ML-DFT-r2SCAN gives Zr7Al2V4B3W4C6 [I4/mmm, #139] an ε_2^inter(5 eV) of 10.8.
ML-DFT-r2SCAN predicts that Sc6RuS2 [P-62m] has an ε_2^inter(1 eV) of 35.7.
ML-r2SCAN + spin-orbit coupling predicts that CsPb3Br7 [C2/m, #12] has a spin-splitting strength α in the conduction band of 0.0000 eV Å.
ML-r2SCAN+rVV10 predicts that La14Ni3Bi6Te4P [Pm, #6] has a ρ × λ (worst axis) of 122 ×10⁻¹⁶ Ω m².
ML-r2SCAN+rVV10 predicts that Sr2In3Bi2 [C2/m, #12] has a stiffness matrix element C33 of 56 GPa.
ML-r2SCAN+rVV10 and r2SCAN predicts that Ag2MgP2S6 [C2/c, #15] has a total infrared absorption intensity of 3294 km/mol.
ML-r2SCAN+rVV10 predicts that Pmmn CuTe(001) on F-43m ZnS(110) has a potential step due to the interface dipole of -0.21 eV.
ML-r2SCAN+rVV10 predicts that La5Y5Be2Se8 [P1, #1] has a reflectivity at 633 nm of 39.4 %.
ML-DFT-r2SCAN predicts that PbBe4TiO7 [F-43m] has a net magnetization of 0.000 Bohr magnetons per atom.
ML-r2SCAN shifted to the HSE06 gap gives Al3Ga8Sb4As7 [I4/mcm, #140] an E_onset (direct absorption, α = 10/μm) of 2.26 eV.
ML-DFT-HSE06 gives substitutional boron on the germanium site (B_Ge) in Al2GeS [I-42d, #122] (remark: further charges may be stable) an E_CBM - E(0/-) of 1.67 eV.
ML-r2SCAN+U gives MgCuNi4W2O12 [P3] an estimated band gap with SOC of 1.28 eV.